Machine-learning estimates for real and hypothetical materials

At the ML-HSE06 level, the calcium gallium arsenide Ca3Ga2As4 in Pbam shows a predicted bandgap energy of 0.82 eV. At the ML-r²SCAN level, LaZnCuAl in R3m shows a shear modulus μ of 35.9 GPa. According to ML-r²SCAN+rVV10, non-crystalline Zr0.68Hf0.23Si0.09O2 (remark: a learned potential made the glass) has a dens. of 6.16 g/cm^3. According to ML-r²SCAN, non-crystalline Si0.67N0.33 (2.386 g/cm3) (remark: a learned potential made the glass) has a static k value of 12.8.